Properties predicted by machine learning for possibly hypothetical materials (not calculations).

* Sr3MgSn4P8 (P-1), (210) surface: an ML model of the study of adsorption in HSE06+D4 (starting from r2SCAN+rVV10's structures) ΔE_ads(CO) at the HSE06-D4 level -0.6 eV
* Dy2Ag12Ni5 (R-3m), (10-17) surface: ML-RPBE E_ads(H) from RPBE -0.4 eV
* (110) Al1 Ca2 surface (I4/mmm, #139): ML-r2SCAN meta-GGA F adsorption energy (r2SCAN) -2.9 eV
* (112) Ag17 As1 Pt9 surface (Pmmm, #47): ML-r2SCAN meta-GGA H adsorption energy (r2SCAN) -0.6 eV
* (010) Lu2 Pt3 surface (Cmce, #64): an ML model of the study of adsorption in HSE06 (starting from r2SCAN's structures) DFT-HSE06 adsorption energy of atomic hydrogen -0.6 eV
* (0001) Ba1 Ca1 Pd1 Zn1 surface (R3m, #160): ML-RPBE E_ads(H) from RPBE -0.4 eV
* Ba15Si3Sn15Ge2 (I4/m), (100) surface: an ML model of the study of adsorption in HSE06 (starting from r2SCAN+rVV10's structures) E_ads of COOH (HSE06) -1.4 eV
* (010) Bi1 Nd1 O4 surface (C2/c, #15): ML-r2SCAN meta-GGA H adsorption energy (r2SCAN) -1.8 eV
* As2Ir2Rh3 (R-3), (10-14) surface: ML-RPBE ΔE_ads(COOH) at the RPBE level -1.0 eV
* (210) Ag6 Cu1 Sn1 surface (Pm-3, #200): ML-r2SCAN meta-GGA H adsorption energy (r2SCAN) -0.1 eV
* Ru6WSn (R-3m), (0001) surface: ML-r2SCAN meta-GGA H adsorption energy (r2SCAN) -0.6 eV
* (0001) Ag1 Cu2 Hf1 In4 Ru2 surface (P-31m, #162): ML-RPBE ΔE_ads(OH) at the RPBE level 0.5 eV